Estimated by a model fitted to DFT

compound  symmetry  system  method  remark  result
4H-silicon carbide  P6<sub>3</sub>mc, #186  titanium-on-silicon substitution paired with a copper-on-silicon substitution  surrogate HSE06  shallow levels aren't counted  (−1/−2) charge transition level above the VBM 1.41 eV
monoclinic HfO2  P21/c  La on Hf's site next to Si on O's site  ML-estimated HSE06  shallow levels aren't counted  (−2/−3) charge transition level above the VBM 3.97 eV